Approximate values: calculated results with some random noise added.

For Mn migration by the vacancy mechanism in Mo (Im-3m, bcc, on Mo's site, paired with a vacancy of Mo), the approximate r2SCAN vacancy formation energy (Evf) is about 3.33 eV.
Method: approximate r2SCAN; property: vacancy formation energy (Evf); structure: diffusion of molybdenum-site magnesium via molybdenum vacancies in bcc molybdenum; value: about 3.24 eV.
The approximate r2SCAN number for the vacancy formation energy (Evf) of diffusion of platinum-site chromium via platinum vacancies in fcc platinum (remark: In r2SCAN the guest polarises the host, so that the supercell has 14 Bohr magnetons at the lowest form, and 8 at the saddle) is 0.2 eV.
Next is diffusion of titanium-site germanium via titanium vacancies in hcp titanium, where approximate r2SCAN puts the vacancy formation energy (Evf) at about 2.81 eV.
The value we adopt for the approximate r2SCAN vacancy formation energy (Evf) of diffusion of gold-site tantalum via gold vacancies in fcc gold is 0.56 eV.
